Learned estimates of DFT results for materials that may not exist

Pb (001) on top of MgCO3 (10−14) (calcite type)
functional: ML-r2SCAN+rVV10 with HSE06 band edges
electron barrier: 2.4 eV

Cu (111) on top of Y2Si2O7 (111) (thortveitite type)
functional: ML-r2SCAN+rVV10 with HSE06 band edges
electron barrier: 2.6 eV

Ni (111) on top of LiYF4 (112) (scheelite type)
functional: ML-r2SCAN+rVV10 with HSE06 band edges
electron barrier: 4.2 eV

Sn(100) on ZnF2(110) (rutile structure)
functional: ML-r2SCAN+rVV10 with HSE06 band edges
electron barrier: 0.9 eV

Re (0001) on top of YPO4 (100) (zircon type)
functional: ML-r2SCAN+rVV10 with HSE06 band edges
electron barrier: 3.6 eV

Y (0001) on top of InTaO4 (010) (wolframite type)
functional: ML-r2SCAN+rVV10 with HSE06 band edges
electron barrier: 1.1 eV

Os(0001) on YF3(001) (β-YF3 structure)
functional: ML-r2SCAN+rVV10 with HSE06 band edges
electron barrier: 4.5 eV

K(110) on Sc2Si2O7(110) (thortveitite structure)
functional: ML-r2SCAN+rVV10 with HSE06 band edges
electron barrier: 0.8 eV

Zn (0001) on top of La2SiO5 (100) (X1 oxyorthosilicate type)
functional: ML-r2SCAN+rVV10 with HSE06 band edges
electron barrier: 2.5 eV

Al (001) on top of ScN (001) (rock salt type)
functional: ML-r2SCAN+rVV10 with HSE06 band edges
electron barrier: -0.4 eV

Pd (111) on top of BaO-terminated BaTiO3 (001) (cubic perovskite type)
functional: ML-r2SCAN+rVV10 with HSE06 band edges
electron barrier: 2.4 eV

CuPd (110) on top of BeAl2O4 (100) (olivine type)
functional: ML-r2SCAN+rVV10 with HSE06 band edges
electron barrier: 5.5 eV

Ru(0001) on LaInO3(100) (orthorhombic perovskite structure)
functional: ML-r2SCAN+rVV10 with HSE06 band edges
electron barrier: 1.5 eV

Ni (001) on top of CdF2 (110) (fluorite type)
functional: ML-r2SCAN+rVV10 with HSE06 band edges
electron barrier: 0.5 eV

Ce (111) on top of ScPO4 (100) (zircon type)
functional: ML-r2SCAN+rVV10 with HSE06 band edges
electron barrier: 1.4 eV

Cu(111) on BaO-ended BaSnO3(001) (cubic perovskite structure)
functional: ML-r2SCAN+rVV10 with HSE06 band edges
electron barrier: -0.1 eV

Sb (0001) on top of Sr-terminated SrHfO3 (101) (orthorhombic perovskite type)
functional: ML-r2SCAN+rVV10 with HSE06 band edges
electron barrier: 3.8 eV

Fe (110) on top of Sn-terminated CaSnO3 (010) (orthorhombic perovskite type)
functional: ML-r2SCAN+rVV10 with HSE06 band edges
electron barrier: 1.1 eV

TiN (001) on top of ZrO2 (111) (baddeleyite structure)
functional: ML-r2SCAN+rVV10 with HSE06 band edges
electron barrier: 0.7 eV

Os (0001) on top of Nb2O5 (100) (B-type pentoxide type)
functional: ML-r2SCAN+rVV10 with HSE06 band edges
electron barrier: 0.9 eV

Cr (110) on top of NaTaO3 (120) (orthorhombic perovskite type)
functional: ML-r2SCAN+rVV10 with HSE06 band edges
electron barrier: 0.0 eV

Pt (001) on top of TiO2-terminated BaTiO3 (001) (cubic perovskite type)
functional: ML-r2SCAN+rVV10 with HSE06 band edges
electron barrier: 0.5 eV

Ir (001) on top of YAlO3 (001) (orthorhombic perovskite type)
functional: ML-r2SCAN+rVV10 with HSE06 band edges
electron barrier: 4.0 eV

Ru (0001) on top of Ta3N5 (110) (pseudobrookite type)
functional: ML-r2SCAN+rVV10 with HSE06 band edges
electron barrier: 0.6 eV

Re (0001) on top of LiYF4 (101) (scheelite type)
functional: ML-r2SCAN+rVV10 with HSE06 band edges
electron barrier: 4.2 eV

Re (0001) on top of CuAlO2 (01−12) (delafossite type)
functional: ML-r2SCAN+rVV10 with HSE06 band edges
electron barrier: 1.8 eV

Sb (0001) on top of MgTiO3 (10−14) (ilmenite type)
functional: ML-r2SCAN+rVV10 with HSE06 band edges
electron barrier: 1.4 eV

Pt (111) on top of YAlO3 (001) (orthorhombic perovskite type)
functional: ML-r2SCAN+rVV10 with HSE06 band edges
electron barrier: 4.2 eV

Zn (0001) on top of ZnGa2O4 (001) (spinel type)
functional: ML-r2SCAN+rVV10 with HSE06 band edges
electron barrier: 0.8 eV

K (110) on top of SiO2 (101) (α-cristobalite structure)
functional: ML-r2SCAN+rVV10 with HSE06 band edges
electron barrier: 1.8 eV

Ir (001) on top of MgF2 (100) (rutile type)
functional: ML-r2SCAN+rVV10 with HSE06 band edges
electron barrier: 3.6 eV

Co(0001) on Sr-ended SrSnO3(010) (orthorhombic perovskite structure)
functional: ML-r2SCAN+rVV10 with HSE06 band edges
electron barrier: 0.3 eV